Estimated by a model fitted to DFT

* orthorhombic hafnium oxide (Pca2_1, orthorhombic), N incorporated on the O sublattice neighboring N incorporated on the O sublattice: ML-predicted HSE06 binding energy of the complex for n-type limit, EF = Ec (energy released on pairing) -0.22 eV
* 4H-silicon carbide, interstitial Mn neighboring interstitial O: ML-estimated HSE06 (remark: shallow levels aren't counted) charge-state transition level (3+/2+) referenced to the VBM 0.07 eV